Estimates from a network trained on simulations for known or invented materials (not first-principles results).

When Rb3NbF8 (P63mc) is calculated with ML-r2SCAN, the ΔH_f (incl. SOC) is -3.28 eV/atom.
When Ti2Rh5Ge (Pbam) is calculated with ML-r2SCAN, the ΔH_f (incl. SOC) is -0.84 eV/atom.
When Hf4AuAg3 (Pmm2) is calculated with ML-r2SCAN, the ΔH_f (incl. SOC) is -0.09 eV/atom.
When Bi2GaS4 (Pbam) is calculated with ML-r2SCAN+rVV10, the ΔH_f (incl. SOC) is -0.38 eV/atom.